formula	symmetry	case	functional	lattice part of the thermal conductivity along c [W/m-K]
SrCdSc2F10	I4/mmm	at 300 K	ML-r2SCAN meta-GGA	1.79
tetragonal BiAlSeF₄	I4̄, #82	for T = 300 K	ML-r²SCAN+rVV10	0.86
monoclinic Ba₂GeUO₆	C2/m, #12	for T = 300 K	ML-r2SCAN meta-GGA	2.10
NbS(SH)	Pnma	at 300 K	ML-r²SCAN+U	8.5
triclinic RbNaTlGaF₆	P1, #1	for T = 300 K	ML-r2SCAN meta-GGA	0.73
monoclinic CaZrBi₂Se₄S₈	P2₁/c, #14	for T = 300 K	ML-r²SCAN+rVV10	0.68
Rb3SnSi3O9F	C2	at 300 K	ML-r2SCAN meta-GGA	1.30
SmHo3S6	P21/m	at 300 K	ML-r2SCAN meta-GGA	3.17
monoclinic Y₃Sb₂PSe₉	C2/c, #15	for T = 300 K	ML-r²SCAN+rVV10	0.60
orthorhombic CoPdSn₂O₆	Cmmm, #65	for T = 300 K	ML-r²SCAN+U	13.4
tetragonal SnGeSi₂	I4̄2d, #122	for T = 300 K	ML-r2SCAN meta-GGA	52
Ba9Sr3B4N12	C2/m	at 300 K	ML-r2SCAN meta-GGA	0.81